None of the values below was calculated or measured; each is a machine-learned estimate of what the named method would yield. Some random noise has been added.

Modelling a single indium atom replacing Si at the boundary between Si (110) and a film of TiAl2 (remark: an idealized interface) with ML-estimated r²SCAN, one finds that the segregation energy per dopant atom is -1.38 eV.
This section concerns a substitutional gallium atom at the junction of a-Hf0.6Mg0.4O1.6 and Si (001) (remark: an idealized interface; a learned potential made the glass), whose interface segregation energy (lowest-energy interface site minus semiconductor bulk site) in ML-estimated r²SCAN is about -0.4 eV.
The short answer is that the ML-estimated r²SCAN interfacial segregation energy for the hafnium interstitial at an interface site in the Mo2B/Si (001) stack (remark: an idealized interface) is -2.3 eV.
Based on ML-estimated r²SCAN, the segregation energy for a substitutional germanium atom at the plane of contact between YB2 (relaxed from COD 1510853) and Si (111) (remark: an idealized interface) is estimated at -0.1 eV.
Based on ML-estimated r²SCAN, the interface segregation energy (lowest-energy interface site minus semiconductor bulk site) for an extra sulfur atom between lattice sites at the buried interface of Lu (hcp)-covered Si (111) (remark: an idealized interface) is estimated at -3.0 eV.
ML-estimated r²SCAN interfacial dopant segregation energy for interstitial vanadium located at the Si (110)/HfGe boundary (remark: an idealized interface): -2.80 eV.
When an interstitial tantalum atom in the interfacial region of Y/Si (111) (remark: an idealized interface) is treated with ML-estimated r²SCAN, the best-site segregation energy (interface minus semiconductor interior) is -0.90 eV.
The ML-estimated r²SCAN prediction for the segregation energy per atom (most stable interface position minus a position inside the semiconductor) of the nitrogen interstitial at the interface of YIr (relaxed from COD 1523282) on Si (001) (remark: an idealized interface) is -2.4 eV.
